These calculated values have been blurred a little, so none is exact

formula  system  method  remark  result
monoclinic gallium(III) oxide  beryllium-fluorine pair (Be_Ga–F_O)  approximate HSE  -  binding energy (positive if they attract) (Fermi level at the host's own trapped hole's level) -0.08 eV
m-hafnia  sulfur-nitrogen pair (S_O–N_i)  approximate HSE  S_O–N_i(-3) may not be converged; S_O–N_i can rearrange into a lower defect; N_i(-3) can rearrange into a lower defect; the host may rearrange around N_i(-3); N_i can rearrange into a lower defect; a level of S_O–N_i may be missing  binding energy (positive if they attract) (S_O(0) + N_i(-3) → S_O–N_i(-3)) 0.76 eV
wurtzite gallium(III) nitride  beryllium-beryllium pair (Be_Ga–Be_Ga)  approximate HSE  -  binding energy (positive if they attract) (Fermi level at the conduction band's bottom) -0.45 eV
diamond cubic silicon  aluminum-zinc pair (Al_Si–Zn_Si)  approximate HSE  -  binding energy (positive if they attract) (Al_Si(-1) + Zn_Si(+1) → Al_Si–Zn_Si(0)) 0.43 eV